Surrogate-model predictions

crystal, symmetry, case, method, result
o-HfO2, Pca21, Lu on Hf's site next to Si on O's site, ML-HSE06, binding energy of the pair in charge state -1 0.19 eV
4H-SiC, P63mc, first-neighbour pair formed by C substituting for Si and a single As atom replacing C, surrogate HSE06, binding energy of the pair in charge state 0 1.37 eV